Output of a DFT surrogate for possibly hypothetical materials

According to ML-r2SCAN with HSE06 band edges, B on Ge's site in GeO2 (P42/mnm) (remark: further charges may be stable) has a (0/-1) CTL above the VBM of 0.91 eV.
According to ML-r2SCAN with HSE06 band edges, the Y₂C/AlN(0001̄) metal-semiconductor junction (remark: this method failed a lab check) has an electron barrier height of 1.82 eV.
According to ML-RPBE, the (100) surface of La23Se32 (P1) has a DFT-RPBE adsorption energy E_ads of H of -0.57 eV.
At the ML-GW (G0W0@r2SCAN) level, BVSe4 (C2221) shows a predicted band gap Eg of 1.39 eV.
At the ML-HSE06 level, tetragonal BrOY(001) (P4/nmm, #129) (from the bulk band edges) shows a VBM depth below vacuum of 7.97 eV.
At the ML-r2SCAN level, NiPt on amorphous HfO2 with 2 O/nm² between them (remark: a learned potential made the glass; this method failed a lab check) shows an EWF of 5.20 eV.
According to ML-r2SCAN+rVV10, Cu₃Au(110) deposited on Ta₃N₅(001) (remark: this method failed a lab check) has a work of separation of 2.13 J/m².
According to ML-r2SCAN, cubic GaHfPtRh (F4̄3m, #216) has a plasma energy ħω_p of 4.70 eV.